Estimated by a model fitted to DFT

At the ML-predicted r2SCAN+rVV10 level, V2GaC(10-10) (P63/mmc) deposited on CuScS2(11-20) (P3m1) (remark: this method failed a lab check: work of separation) shows an interface separation energy of 1.03 J m-2.